Approximate values from a learned model for known or invented materials (not first-principles results)

When the Ga0.0625In0.9375P–Sn0.0625Ge0.9375 heterointerface, pseudomorphic on GaSb(001) is calculated with ML-HSE06+SOC (remark: this method failed a lab check), the electron barrier from the first layer into the second layer is -0.40 eV.

We ran ML-r2SCAN on V4N3 (P21) and found that its formation energy from the elements is -1.20 eV per atom.

We ran ML-HSE06 on a Pm dopant on a Mg site in MgZn2Te3 (Cc) (remark: further charges may be stable; 4f levels left out) and found that its (+/0) charge transition level above the VBM is 2.22 eV.

We ran an ML model of a dielectric-dependent hybrid+SOC on the Na0.5K0.5NbO3–LaScO3 heterointerface, pseudomorphic on SrTiO3(001) (remark: this method failed a lab check) and found that its electron barrier from the first layer into the second layer is 3.25 eV.